Surrogate-model predictions for real and hypothetical materials.

1. NaCl(100) on PbTi₃O₇(100): ML-r2SCAN+rVV10 with HSE06 band edges valence band lineup (NaCl measured from PbTi₃O₇) -1.42 eV
2. Sc₂Ca₂O₅ (C2/m, No. 12): ML-r2SCAN shear modulus 66 GPa